Bi28As4PdAu7 (space group P2_1/c) by ML-r2SCAN+rVV10 -> absorptive part of the interband relative permittivity at 0.75 eV 82
La5Cu2Ag5 (space group C2/m) by ML-r²SCAN -> absorptive part of the interband relative permittivity at 0.75 eV 59
Mg8AlZn16Sn7 (space group P2_1/c) by ML-r²SCAN -> absorptive part of the interband relative permittivity at 0.75 eV 74
Ca3Mg4Sb4 (space group Immm) by ML-r²SCAN -> absorptive part of the interband relative permittivity at 0.75 eV 2.64